# ML estimates (not first-principles results)

ML-r2SCANh gives CdTiO3 (space group Pnma) (remark: without LO-TO splitting) a maximum zone-center phonon frequency (no LO-TO splitting) of 792 cm⁻¹. ML-r2SCAN predicts that Nb2Ir2GaBi (space group I-42d) (remark: without LO-TO splitting) has a maximum zone-center phonon frequency (no LO-TO splitting) of 240 cm⁻¹. ML-HSE06 predicts that a calcium-on-aluminum antisite defect in orthorhombic Ca<sub>2</sub>Al<sub>2</sub>O<sub>5</sub> (dicalcium aluminate) (space group Ima2) (remark: further charges may be stable) has a (0/-1) acceptor level above the valence band of 0.6 eV. ML-r2SCAN predicts that tetragonal Zn<sub>12</sub>Fe<sub>2</sub>CoNi (space group P4/mmm) has an incompressibility of 113 GPa. ML-DD-r2SCANH with spin-orbit coupling gives rhombohedral LiZr<sub>2</sub>Tl<sub>6</sub>Fe<sub>6</sub>S<sub>12</sub> (space group R3) a predicted band-gap energy of 1.2 eV. ML-r2SCAN with HSE06 band edges predicts that palladium incorporated on the cesium sublattice in orthorhombic CsOH (cesium hydroxide) (space group Pnma) (remark: further charges may be stable) has a (0/-1) acceptor level above the valence band of 3.2 eV. ML-HSE06 gives Na3P (space group P63/mmc) an electronic dielectric constant of 6.1. ML-r2SCAN+rVV10 gives monoclinic Rb<sub>2</sub>Tl<sub>3</sub>I<sub>5</sub> (space group C2/m) an electron band mass of 0.5 mₑ. ML-r2SCAN+rVV10 gives orthorhombic LaY<sub>2</sub>Pt (space group Cmcm) a plasma energy of 2.4 eV. ML-r2SCAN and r2SCAN+rVV10 gives CuGaSnSe4 (space group P21) a static dielectric constant of 11. ML-r2SCAN predicts that a pair of Fe_Ni and Ni_Fe antisite defects in thiospinel NiFe<sub>2</sub>S<sub>4</sub> (charge: 0) has a formation energy of a close antisite pair of 0.3 eV. ML-HSE06 predicts that Au₂YScBe₂ (space group No. 160) has a predicted band-gap energy of 0.0 eV. ML-r2SCAN+U predicts that MnPtRh2O6 (space group R3) has a ΔE<sub>f</sub> of -1.1 eV atom⁻¹. ML-r2SCAN+rVV10 gives amorphous As7Si67Te26 (remark: a learned potential made the glass) a density ρ of 3.7 g/cc. ML-r2SCAN gives monoclinic Cu<sub>2</sub>B<sub>2</sub>Te<sub>3</sub>S (space group C2) (300 K) an isotope-pure lattice thermal conductivity (LTC) of 8 W/mK. ML-r2SCAN predicts that Te-doped Ni at 400 K has a grain boundary segregation free energy of -1.0 eV. ML-r2SCAN with HSE06's shift predicts that a-Ge<sub>16</sub>P<sub>10</sub>Se<sub>41</sub>Te<sub>33</sub> (remark: a learned potential made the glass; this method failed a lab check) has a predicted Tauc band gap of 1.0 eV. ML-r2SCAN+rVV10 gives amorphous Ge25Sb18Te16Se41 (remark: a learned potential made the glass) a density ρ of 5.1 g/cc. ML-r2SCAN+rVV10 predicts that monoclinic GeInS<sub>4</sub>(131) (space group C2/m) has a VBM depth below vacuum of 6.0 eV. ML-r2SCAN gives SiGe (110) covered by Sc<sub>3</sub>Si<sub>5</sub> an interface energy per unit area of 0.7 J/m^2. ML-r2SCAN and r2SCAN+rVV10 predicts that trigonal Ta<sub>3</sub>SeBr<sub>7</sub> (space group P3m1) has an electronic dielectric constant of 6.2. ML-r2SCAN on a learned potential's paths gives Ni migration by the vacancy mechanism in Ni7Ag5 (space group C2/m) (path: the easiest) an activation energy for migration of 0.8 eV. ML-HSE06 gives hexagonal Ca<sub>3</sub>GeO (space group P6<sub>3</sub>/mmc) a predicted band-gap energy of 1.0 eV. ML-r2SCAN gives the (20-1) surface of Fe2AlTe4 (space group C2/m) a work function Φ of 4.8 eV. ML-r2SCAN+rVV10 predicts that monoclinic C<sub>12</sub>H<sub>14</sub>Cl<sub>2</sub>S<sub>2</sub>O<sub>2</sub> (space group C2/c) has a ΔE<sub>f</sub> of -0.2 eV atom⁻¹. ML-r2SCAN predicts that monoclinic Mn<sub>2</sub>NiPt<sub>8</sub>(40-1) (space group C2/m) has a surface energy of 1.9 J/m^2. ML-r2SCAN predicts that cubic K<sub>6</sub>PbI<sub>8</sub>(100) (space group Fm-3m) has a VBM depth below vacuum of 5.9 eV. ML-r2SCAN predicts that La3TiAl8 (space group R3m) has a ΔE<sub>f</sub> of -0.4 eV atom⁻¹. ML-r2SCAN on a learned potential's paths gives migration of the oxygen interstitial in orthorhombic Ba<sub>3</sub>Sn<sub>2</sub>O<sub>7</sub> (space group Cmcm) (path: the easiest) an activation energy for migration of 1.2 eV. ML-r2SCAN+rVV10 with HSE06 band edges gives a Mg<sub>3</sub>NF<sub>3</sub> (100)/RbTbS<sub>2</sub> (10-14) heterostructure (remark: 4f levels left out) an E<sub>v</sub>(Mg<sub>3</sub>NF<sub>3</sub>) - E<sub>v</sub>(RbTbS<sub>2</sub>) of -0.8 eV. ML-HSE06 + SOC gives InAs/In<sub>0.4375</sub>Ga<sub>0.5625</sub>Sb on a (110) GaSb substrate (remark: this method failed a lab check) an E<sub>v</sub>(InAs) - E<sub>v</sub>(In<sub>0.4375</sub>Ga<sub>0.5625</sub>Sb) of -0.8 eV. ML-r2SCAN gives a pair of Pt_Ga and Ga_Pt antisite defects in tetragonal Sr<sub>2</sub>PtGa<sub>3</sub>Al<sub>4</sub> (space group P-4m2) (charge: 0) a formation energy of a close antisite pair of 0.1 eV.